Predictions of a model fitted to DFT for real and hypothetical materials (not calculations).

ML-PBEsol run on Cu1 Sn1 [P6/mmm] finished: intrinsic resistivity at 300 K = 6.9 micro-ohm cm
ML-r2SCAN run on N6 Pu1 Y8 [R-3] finished: intrinsic resistivity at 300 K = 53 micro-ohm cm
ML-r2SCAN run on Dy2 Ir3 Ta5 [Ibam] finished: intrinsic resistivity at 300 K = 109 micro-ohm cm
ML-r2SCAN run on Cu2 Hf1 Pt1 [Fm-3m] finished: intrinsic resistivity at 300 K = 23.3 micro-ohm cm
ML-PBEsol + spin-orbit coupling run on ZrSiP2 [Pm] finished: intrinsic resistivity at 300 K = 38.9 micro-ohm cm
ML-PBEsol run on Np2 Os1 Pa1 Pd6 [Pm-3m] finished: intrinsic resistivity at 300 K = 31.7 micro-ohm cm
ML-r2SCAN run on C3 Mg4 N1 [Pm-3m] finished: intrinsic resistivity at 300 K = 31.9 micro-ohm cm
ML-r2SCAN run on Ca4 Cu3 Li1 [R-3m] finished: intrinsic resistivity at 300 K = 16.7 micro-ohm cm
ML-r2SCAN run on Ni4 Pt8 Y1 [I4/mmm] finished: intrinsic resistivity at 300 K = 22.5 micro-ohm cm
ML-r2SCAN run on Ag4 Ca2 Ga1 Sn4 Zn1 [P4/mmm] finished: intrinsic resistivity at 300 K = 21.4 micro-ohm cm
ML-r2SCAN run on Al4 C6 Hf3 [R-3m] finished: intrinsic resistivity at 300 K = 34.6 micro-ohm cm
ML-r2SCAN run on U2Ti [P6/mmm] finished: intrinsic resistivity at 300 K = 47 micro-ohm cm
ML-r2SCAN run on Ba1 Mn2 Th1 [Fm-3m] finished: intrinsic resistivity at 300 K = 61 micro-ohm cm
ML-r2SCAN run on Ca5ZrC4 [C2/m] finished: intrinsic resistivity at 300 K = 51 micro-ohm cm
ML-PBEsol run on Ag1 Pt3 Y4 [R-3m] finished: intrinsic resistivity at 300 K = 20.1 micro-ohm cm
ML-r2SCAN run on Y8Te [P-62m] finished: intrinsic resistivity at 300 K = 120 micro-ohm cm
ML-PBEsol run on B2 C1 Ca1 Co2 [I4/mmm] finished: intrinsic resistivity at 300 K = 22.5 micro-ohm cm
ML-r2SCAN run on Ni9 Si7 Zn2 [P4/mbm] finished: intrinsic resistivity at 300 K = 20.2 micro-ohm cm
ML-PBEsol run on S6 Sc1 Ti3 [P-1] finished: intrinsic resistivity at 300 K = 105 micro-ohm cm
ML-r2SCAN run on LaZrC2 [R-3m] finished: intrinsic resistivity at 300 K = 38.5 micro-ohm cm
ML-r2SCAN run on Cu2 In1 Y2 [P4/mbm] finished: intrinsic resistivity at 300 K = 43.2 micro-ohm cm
ML-r2SCAN run on As14 Ca7 Rh14 Y1 [P4mm] finished: intrinsic resistivity at 300 K = 59 micro-ohm cm
ML-r2SCAN run on Al7 Au3 Ho1 [R-3c] finished: intrinsic resistivity at 300 K = 17.1 micro-ohm cm
ML-r2SCAN run on Ba1 N3 P3 Si2 V6 [P-31m] finished: intrinsic resistivity at 300 K = 67 micro-ohm cm
ML-r2SCAN run on La3 Pd1 Sn3 [C2/m] finished: intrinsic resistivity at 300 K = 125 micro-ohm cm
ML-r2SCAN run on In14 Pd2 Sc1 Y3 [P3m1] finished: intrinsic resistivity at 300 K = 31.9 micro-ohm cm
ML-r2SCAN run on Ba1 Ga2 Pt1 Ti1 [P4/m] finished: intrinsic resistivity at 300 K = 98 micro-ohm cm
ML-r2SCAN run on Co1 Ga1 Zr1 [Pnma] finished: intrinsic resistivity at 300 K = 82 micro-ohm cm
ML-r2SCAN run on B4 Lu1 Ni1 [I4/mmm] finished: intrinsic resistivity at 300 K = 35.0 micro-ohm cm
ML-r2SCAN run on Ge3 Zn1 [P6_3/mmc] finished: intrinsic resistivity at 300 K = 33.1 micro-ohm cm
ML-r2SCAN run on Cd2 Dy1 [P6/mmm] finished: intrinsic resistivity at 300 K = 27.0 micro-ohm cm
ML-r2SCAN run on ErPdGa [R-3m] finished: intrinsic resistivity at 300 K = 39.4 micro-ohm cm